# Predictions of a model fitted to DFT for real and hypothetical materials (not first-principles results)

When Hf8TaNb4Pd3 (Imm2) is calculated with ML-DFT (r2SCAN), the plasmonic FOM (−Re ε/Im ε) at 633 nm is 0.33.
We ran ML-DFT (r2SCAN) on orthorhombic Al4RuPd (Cmmm, #65) and found that its plasmonic FOM (−Re ε/Im ε) at 633 nm is 0.01.